Surrogate-model predictions

{"formula": "tetragonal Hf2Ge(101) grown on hexagonal ZnO(10-10)", "xc": "estimated r2SCAN+rVV10", "remark": "this method failed a lab check: work of separation", "separation work [J m-2]": 2.3}
{"formula": "P63/mmc MgMoN2(0001) on Pm-3m CsPbF3(100)", "xc": "estimated r2SCAN+rVV10", "separation work [J m-2]": 1.8}
{"formula": "R-3m PtCoO2(11-20) on Fm-3m TaN(100)", "xc": "estimated r2SCAN+rVV10", "separation work [J m-2]": 3}
{"formula": "tetragonal TiAl(001) grown on cubic KMgF3(100)", "xc": "estimated r2SCAN+rVV10", "remark": "this method failed a lab check: work of separation", "separation work [J m-2]": 1.4}
{"formula": "F-43m CdS(100) on I41/a BaMoO4(001)", "xc": "estimated r2SCAN+rVV10", "separation work [J m-2]": 0.7}
{"formula": "orthorhombic Ca3VN3(001) grown on rhombohedral RbHoO2(10-11)", "xc": "estimated r2SCAN+rVV10", "separation work [J m-2]": 1.1}
{"formula": "rhombohedral Bi4Se3(0001) grown on bcc Cs(110)", "xc": "estimated r2SCAN+rVV10", "separation work [J m-2]": 0.8}
{"formula": "Cmmm Ta5B6(111) on I4/mmm SnF4(001)", "xc": "estimated r2SCAN+rVV10", "remark": "this method failed a lab check: work of separation", "separation work [J m-2]": 1.8}